ML-r²SCAN+rVV10 with HSE06 band edges gives P63/mmc NbSe2(0001) on F-43m InAs(110) (remark: this method failed a lab check) an electron barrier of 0.0 eV.

ML-r²SCAN+rVV10 with HSE06 band edges predicts that MgO(100) contacted by MnAs(101̄1) (remark: this method failed a lab check) has an electron barrier of 2.8 eV.